# Output of a DFT surrogate for possibly hypothetical materials

CeMo3S10 (P-6m2), neutral S vacancy, S-rich by ML-r²SCAN+rVV10 -> energy of formation 1.0 eV
B1 Nb4 Sb2 (Cmcm, No. 63), neutral Sb monovacancy (VSb), Sb-rich by ML-r2SCAN -> energy of formation 3.1 eV
PbTa$_2$O$_6$ (lead metatantalate) (P$\bar{3}$1m, No. 162), neutral O monovacancy (VO), O-rich by ML-HSE06 -> energy of formation 5.8 eV
ZrNbWN5 (P4/mmm), neutral N vacancy, N-rich by ML-r2SCAN -> energy of formation 0.7 eV
cesium thorium uranium oxide Cs$_2$ThU$_3$O$_{12}$ (R$\bar{3}$m, No. 166), neutral O monovacancy (VO), O-rich by ML-r²SCAN+U -> energy of formation 3.6 eV
CaAg$_2$Sr$_3$ intermetallic (P6/mmm, No. 191), neutral Ca monovacancy (VCa), Ca-rich by ML-r2SCAN -> energy of formation 1.0 eV
iron chromium iridium oxide FeCrIrO$_6$ (P$\bar{3}$1c, No. 163), neutral O monovacancy (VO), O-rich by ML-r2SCAN -> energy of formation 2.7 eV
palladium germanide Pd$_3$Ge (Pmmn, No. 59), neutral Pd monovacancy (VPd), Pd-rich by ML-r2SCAN -> energy of formation 0.9 eV